Surrogate-model predictions

| crystal | method | remark | W_sep [J/m²] |
|---|---|---|---|
| ZrGe₂(010)/LaRh₂(110) stack | ML-estimated r²SCAN+rVV10 | - | 3.5 |
| Fm-3m Al(100) on Pnnm Bi2O2S(011) | ML-estimated r²SCAN+rVV10 | this method failed a lab check: work of separation | 1.07 |
| Fm-3m NaCl(100) on C2/c Ta2O5(110) | ML-estimated r²SCAN+rVV10 | - | 0.56 |
| PdTe₂(0001)/Mg(101̄1) stack | ML-estimated r²SCAN+rVV10 | - | 1.4 |